A fitted model's guesses for possibly hypothetical materials.

At the ML-r2SCAN+U level, tetragonal MgMnAsO6 (P4mm) (remark: without LO-TO splitting) shows a top zone-centre optical mode of 781 1/cm.
According to ML-r2SCAN with HSE06 band edges, a lanthanum substitutional on strontium in monoclinic Sr3Ga2P4 (C2/c) (in the growth that favours it most) (remark: further charges may be stable) has a defect formation enthalpy with the Fermi energy at midgap of 0.54 eV.
According to ML-r2SCAN+rVV10, trigonal RbLiPbCl6 (P312) has an estimated bandgap energy of 2.12 eV.
At the ML-r2SCAN level, a (110)-oriented tetragonal Mg2Mn5GaB2 surface (P4/mbm) shows a specific surface energy of 1.61 J m⁻².